Surrogate-model predictions for materials that may not exist (not first-principles results)

At the ML-HSE06+SOC level, In0.1875Ga0.8125As0.1875P0.8125/Al0.9375Ga0.0625As0.75P0.25 on GaAs(110) (remark: this method failed a lab check) shows a valence band discontinuity ΔEv (positive if higher in In0.1875Ga0.8125As0.1875P0.8125) of 0.3 eV. At the ML-HSE06+SOC level, the interface of Ge with Ge0.71875Si0.28125, (110) orientation, at the in-plane lattice constant of Si0.875Ge0.125 (remark: this method failed a lab check) shows a valence band discontinuity ΔEv (positive if higher in Ge) of 0.3 eV. At the ML-HSE06+SOC level, the interface of ZnTe0.3125S0.6875 with Ge, (001) orientation, at the in-plane lattice constant of Si0.5Ge0.5 (remark: this method failed a lab check) shows a valence band discontinuity ΔEv (positive if higher in ZnS0.6875Te0.3125) of -1.1 eV. According to ML-HSE06+SOC, the interface of GaSb0.4375As0.5625 with GaAs, (001) orientation, at the in-plane lattice constant of InP (remark: this method failed a lab check) has a valence band discontinuity ΔEv (positive if higher in GaAs0.5625Sb0.4375) of 0.2 eV. According to ML-HSE06+SOC, Ge0.875Sn0.125/GaP0.5Sb0.5 on Si0.5Ge0.5(001) (remark: this method failed a lab check) has a valence band discontinuity ΔEv (positive if higher in Ge0.875Sn0.125) of 0.5 eV. According to ML-HSE06+SOC, the interface of Si0.15625Ge0.75Sn0.09375 with Zn, (001) orientation, at the in-plane lattice constant of Ge (remark: this method failed a lab check) has a valence band discontinuity ΔEv (positive if higher in Si0.15625Ge0.75Sn0.09375) of 0.9 eV. According to ML-HSE06+SOC, the interface of GaSb0.5625P0.4375 with Al0.6875Ga0.3125As0.875P0.125, (110) orientation, at the in-plane lattice constant of GaAs0.4375Sb0.5625 (remark: this method failed a lab check) has a valence band discontinuity ΔEv (positive if higher in GaP0.4375Sb0.5625) of 0.6 eV. According to ML-HSE06+SOC, Al0.5625Ga0.4375Sb/InAs on Al0.5625Ga0.4375Sb(001) (remark: this method failed a lab check) has a valence band discontinuity ΔEv (positive if higher in Al0.5625Ga0.4375Sb) of 0.3 eV.